Rough figures, taken from calculations and perturbed at random

## monoclinic HfO2 (space group P21/c), vacancy on the O sublattice adjacent to substitutional Nb on the Hf site
approximate HSE06 results
E(0/-1) − E_VBM: 4.98 eV